Predictions of a model fitted to DFT for possibly hypothetical materials:

K2ZrF6 [Ibam, #72] by ML-HSE06 -> estimated Eg (with SOC) 8.65 eV
AuAlTe2 [I-42d, #122] by ML-HSE06 -> estimated Eg (with SOC) 1.07 eV